ML-DFT-r2SCAN gives glassy Fe-Ta-Hf-Zr (27 at.% Ta, 13 at.% Hf and 11 at.% Zr, balance Fe) (remark: a learned potential made the glass) a density of 11.6 g/cc.
ML-DFT-r2SCAN predicts that amorphous Ti69Te19Ge12 (remark: a learned potential made the glass) has a density of 5.3 g/cc.
ML-DFT-r2SCAN gives glassy Fe-Co-P (37 at.% Co and 23 at.% P, balance Fe) (remark: a learned potential made the glass) a density of 7.5 g/cc.
ML-r2SCAN+rVV10 predicts that Mg-Ca-La-Si-O glass (cation ratio Mg:Ca:La:Si = 51:20:18:11) (remark: a learned potential made the glass) has a density of 3.8 g/cc.
ML-r2SCAN+rVV10 gives (Zr0.36Hf0.33Ti0.31)O2 glass (remark: a learned potential made the glass) a density of 6.4 g/cc.
ML-r2SCAN+rVV10 predicts that Se-Hf-Zn glass (18 at.% Hf and 8 at.% Zn, balance Se) (remark: a learned potential made the glass) has a density of 6.0 g/cc.
ML-r2SCAN+rVV10 gives Ta-Zn-Zr-O glass (cation ratio Ta:Zn:Zr = 54:30:16) (remark: a learned potential made the glass) a density of 7.1 g/cc.
ML-r2SCAN+rVV10 gives Te-P-As-Sr glass (20 at.% P, 14 at.% As and 9 at.% Sr, balance Te) (remark: a learned potential made the glass) a density of 5.0 g/cc.
ML-r2SCAN+rVV10 predicts that Si29.7Y10.3Ca3O14.8N42.1 glass (remark: a learned potential made the glass) has a density of 3.6 g/cc.
ML-r2SCAN+rVV10 predicts that glassy Sn-As (31 at.% As, balance Sn) (remark: a learned potential made the glass) has a density of 6.1 g/cc.
ML-r2SCAN+rVV10 predicts that amorphous Al44Ca26Hf17Si13 oxide (remark: a learned potential made the glass) has a density of 4.2 g/cc.
ML-DFT-r2SCAN gives glassy Fe-P-Ta-Co (24 at.% P, 16 at.% Ta and 13 at.% Co, balance Fe) (remark: a learned potential made the glass) a density of 9.4 g/cc.